* Co(10-10)–monolayer GeSe interface: ML-r²SCAN+rVV10 with HSE06 band edges (remark: this method failed a lab check) n-SBH 0.82 eV
* Os(0001)–monolayer TiS3 interface: ML-r²SCAN+rVV10 with HSE06 band edges (remark: this method failed a lab check) n-SBH 0.05 eV
* monolayer GeS on VS2: ML-r²SCAN+rVV10 with HSE06 band edges (remark: this method failed a lab check) n-SBH 2.09 eV
* Au(100)–monolayer MoTe2 interface: ML-r²SCAN+rVV10 with HSE06 band edges (remark: this method failed a lab check) n-SBH 0.65 eV